Machine-learning estimates, not calculations

ML-predicted r2SCAN+rVV10 run on YSe(100) deposited on orthorhombic SrZrO3(101) (remark: this method failed a lab check: work of separation) finished: work of separation = 1.49 J m-2
ML-predicted r2SCAN+rVV10 run on Cr2O3(01-12) deposited on HfO2(010) (Pbca) finished: work of separation = 3.02 J m-2
ML-predicted r2SCAN+rVV10 run on CoGe2(110) deposited on Mg(0001) finished: work of separation = 2.05 J m-2
ML-predicted r2SCAN+rVV10 run on Ni(001)/HfC(110) stack (remark: this method has passed no lab check, and failed one on pairs that react) finished: work of separation = 4.67 J m-2
ML-predicted r2SCAN+rVV10 run on Fd-3m YRh2(110) on Fd-3m Ca2Ta2O7(110) (remark: this method failed a lab check: work of separation) finished: work of separation = 1.19 J m-2
ML-predicted r2SCAN+rVV10 run on Sc(0001) on Mo-ended Mo3Si(110) (A15 structure) (remark: this method has passed no lab check, and failed one on pairs that react) finished: work of separation = 4.05 J m-2
ML-predicted r2SCAN+rVV10 run on In6WO12(0001) deposited on CaO2H2(0001) finished: work of separation = 0.48 J m-2
ML-predicted r2SCAN+rVV10 run on Cu3Ge(001) deposited on MgO(100) (remark: this method failed a lab check: work of separation) finished: work of separation = 0.72 J m-2
ML-predicted r2SCAN+rVV10 run on I4/mmm TiH2(101) on C2/c V2Se9(110) (remark: this method failed a lab check: work of separation) finished: work of separation = 1.07 J m-2
ML-predicted r2SCAN+rVV10 run on Ir(111) deposited on LaB6(111) finished: work of separation = 3.18 J m-2
ML-predicted r2SCAN+rVV10 run on Co2Si(100) deposited on Ca2Si(001) (remark: this method failed a lab check: work of separation) finished: work of separation = 2.65 J m-2
ML-predicted r2SCAN+rVV10 run on Pt(111) deposited on LaCu2(10-10) finished: work of separation = 4.12 J m-2
ML-predicted r2SCAN+rVV10 run on Cu2HgSiSe4(010) deposited on KErTe2(0001) finished: work of separation = 0.26 J m-2
ML-predicted r2SCAN+rVV10 run on Fm-3m LaTe(100) on R-3m YOF(01-12) (remark: this method failed a lab check: work of separation) finished: work of separation = 0.81 J m-2
ML-predicted r2SCAN+rVV10 run on P63/mmc Sc2O2S(0001) on Fm-3m LaP(100) finished: work of separation = 0.73 J m-2
ML-predicted r2SCAN+rVV10 run on BaSnO3(110) deposited on ferroelectric orthorhombic ZrO2(110) finished: work of separation = 1.76 J m-2